Machine-learning estimates, not calculations

monoclinic HfO2, first-neighbour pair formed by a single Mn atom replacing Hf and F occupying one O site by ML-estimated HSE06 => neutral complex dissociation energy 4.18 eV
4H-SiC in P63mc, complex of the Li interstitial and the Li_i defect at nearest-neighbour separation by estimated HSE06 => binding energy (Fermi level at the valence band's top) -0.1 eV